Machine-learning estimates, not calculations

[estimated DFT-HSE06] α-aluminium oxide in R-3c, Br–Y defect pair (Br(O)–Y(Al)) (remark: shallow levels aren't counted): (3+/2+) level's depth below the conduction band minimum = 7.87 eV